| compound | theory | remark | refractive index (633 nm) |
|---|---|---|---|
| amorphous Ga2O3-GeO2 (39.9 mol% Ga2O3, balance GeO2) | ML-r2SCAN with HSE06's shift | a learned potential made the glass; this method failed a lab check | 1.82 |
| amorphous WO3-Nb2O5-HfO2-GeO2 (19 mol% Nb2O5, 19 mol% HfO2 and 15.5 mol% GeO2, balance WO3) | ML-r2SCAN with HSE06's shift | a learned potential made the glass; this method failed a lab check | 1.92 |
| amorphous Si76Mg24 oxynitride with 62% N | ML-r2SCAN with HSE06's shift | a learned potential made the glass; this method failed a lab check | 1.85 |
| amorphous La2O3-HfO2-ZrO2 (26.6 mol% La2O3 and 26.6 mol% ZrO2, balance HfO2) | ML-r2SCAN with HSE06's shift | a learned potential made the glass; this method failed a lab check | 2.08 |
| amorphous Al2O3-Y2O3-HfO2-TiO2 (26.4 mol% HfO2, 20.2 mol% Y2O3 and 18.6 mol% TiO2, balance Al2O3) | ML-r2SCAN with HSE06's shift | a learned potential made the glass; this method failed a lab check | 1.93 |
| amorphous Ge78Ta22 (mass density 2.279 g cm⁻³) | ML-r2SCAN with HSE06's shift | a learned potential made the glass; this method failed a lab check | 3.2 |
| amorphous Al2O3-B2O3-Na2O-GeO2 (36.8 mol% B2O3, 11.3 mol% GeO2 and 9.4 mol% Na2O, balance Al2O3) | ML-r2SCAN with HSE06's shift | a learned potential made the glass; this method failed a lab check | 1.57 |
| amorphous Si64Te19Ba17 oxide | ML-r2SCAN with HSE06's shift | a learned potential made the glass; this method failed a lab check | 1.67 |
| amorphous Y2O3-Al2O3-SnO2 (26.9 mol% Al2O3 and 14.8 mol% SnO2, balance Y2O3) | ML-r2SCAN with HSE06's shift | a learned potential made the glass; this method failed a lab check | 1.91 |
| amorphous Si64Al32La4 oxide | ML-r2SCAN with HSE06's shift | a learned potential made the glass; this method failed a lab check | 1.54 |
| amorphous Sn76Si14Zn10 oxide | ML-r2SCAN with HSE06's shift | a learned potential made the glass; this method failed a lab check | 1.99 |
| amorphous Al2O3/TiO2-doped ZrO2 (14.3 mol% Al2O3 and 3.4 mol% TiO2) | ML-r2SCAN with HSE06's shift | a learned potential made the glass; this method failed a lab check | 2.10 |
| amorphous Nb0.78Ti0.14W0.04Si0.04O2.43 | ML-r2SCAN with HSE06's shift | a learned potential made the glass; this method failed a lab check | 2.13 |
| amorphous Nb2O5/Al2O3-doped HfO2 (13 mol% Nb2O5 and 5.3 mol% Al2O3) | ML-r2SCAN with HSE06's shift | a learned potential made the glass; this method failed a lab check | 2.11 |
| amorphous Ta0.95B0.05O2.45 | ML-r2SCAN with HSE06's shift | a learned potential made the glass; this method failed a lab check | 2.09 |
| amorphous Ba41Sr34Si25 oxide | ML-r2SCAN with HSE06's shift | a learned potential made the glass; this method failed a lab check | 1.80 |